{"compound": "Y(10-10) contact to 1L-arsenene", "method": "ML-r2SCAN+rVV10", "unrelaxed work of separation [J/m²]": 5.05}
{"compound": "Ir(111) contact to 1L-SnS", "method": "ML-r2SCAN+rVV10", "unrelaxed work of separation [J/m²]": 1.86}
{"compound": "Y(0001) contact to 1L-GaS", "method": "ML-r2SCAN+rVV10", "unrelaxed work of separation [J/m²]": 5.50}
{"compound": "VTe2 contact to 1L-BiOBr", "method": "ML-r2SCAN+rVV10", "unrelaxed work of separation [J/m²]": 0.23}